At the ML-r²SCAN+rVV10 level, CdCsAsS3 [No. 14] shows a C66 of 10.6 GPa.
According to ML-DFT (r2SCAN), AuNbZr6 [No. 139] has a C66 of 42.5 GPa.
At the ML-r²SCAN+U level, CuN2O7 [No. 2] shows a C66 of 10.9 GPa.
According to ML-DFT (r2SCAN), ScHfPd2 [Amm2] has a C66 of 57.6 GPa.
According to ML-DFT (r2SCAN), Zn2Ti3Si [No. 123] has a C66 of 74.5 GPa.
At the ML-r²SCAN+rVV10 level, ZnNdO2Cl [No. 6] shows a C66 of 49.8 GPa.
At the ML-DFT (r2SCAN) level, Sc2V4SiP3 [P4mm] shows a C66 of 138.1 GPa.
At the ML-DFT (r2SCAN) level, Ga3Rh2Sc [No. 123] shows a C66 of 73.8 GPa.
At the ML-DFT (r2SCAN) level, InRh2P [No. 59] shows a C66 of 78.8 GPa.
According to ML-DFT (r2SCAN), TiMgSc2N [No. 123] has a C66 of 74.6 GPa.
At the ML-DFT (r2SCAN) level, ScAs3O9 [No. 15] shows a C66 of 31.5 GPa.
At the ML-DFT (r2SCAN) level, CuCaBaGeSi2 [No. 69] shows a C66 of 37.6 GPa.
According to ML-DFT (r2SCAN), SnIn2AuBa [No. 107] has a C66 of 25.0 GPa.
According to ML-r²SCAN+rVV10, La4Ni [Cmce] has a C66 of 12.7 GPa.
According to ML-DFT (r2SCAN), SnIn2Pt2FeY3 [No. 38] has a C66 of 60.3 GPa.
According to ML-DFT (r2SCAN), Zn3Pt2Ba4 [No. 12] has a C66 of 13.3 GPa.
At the ML-DFT (r2SCAN) level, MnZnIrO4 [Imma] shows a C66 of 33.6 GPa.
At the ML-DFT (r2SCAN) level, Pb3Cd4O10 [No. 139] shows a C66 of 42.1 GPa.
At the ML-DFT (r2SCAN) level, Cs2MoO4 [Pnma] shows a C66 of 8.7 GPa.
At the ML-DFT (r2SCAN) level, Ag5Mg5Y2 [No. 47] shows a C66 of 32.1 GPa.
At the ML-DFT (r2SCAN) level, Y3Al2 [C2/m] shows a C66 of 49.3 GPa.
According to ML-DFT (r2SCAN), Zn3Tl2Se4 [No. 115] has a C66 of 14.5 GPa.
According to ML-r²SCAN+rVV10, Mg4As2Te [No. 122] has a C66 of 25.0 GPa.
According to ML-DFT (r2SCAN), Li3Ta6Ga2FePt [P4/mmm] has a C66 of 69.4 GPa.
At the ML-r²SCAN+U level, MoCrAcCaO6 [No. 7] shows a C66 of 92.1 GPa.
At the ML-DFT (r2SCAN) level, Cr2NiLa [No. 38] shows a C66 of 34.1 GPa.
According to ML-DFT (r2SCAN), Ti3SnIr4La2 [No. 115] has a C66 of 50.3 GPa.
According to ML-r²SCAN+rVV10, In2CaTe4 [No. 97] has a C66 of 13.1 GPa.
At the ML-DFT (r2SCAN) level, Cd2Cu4La3 [No. 12] shows a C66 of 19.4 GPa.
According to ML-r²SCAN+rVV10, wurtz-stannite CdAg2GeS4 has a C66 of 14.1 GPa.
According to ML-DFT (r2SCAN), In4PdEu [No. 63] has a C66 of 27.0 GPa.
At the ML-DFT (r2SCAN) level, MnLi2SrTe4 [No. 121] shows a C66 of 13.4 GPa.